| crystal | theory | remark | interfacial cleavage energy [J m⁻²] |
|---|---|---|---|
| Ru (0001)/C49-structured HfSi<sub>2</sub> (101) interface | ML-r2SCAN+rVV10 | this method failed a lab check | 4.41 |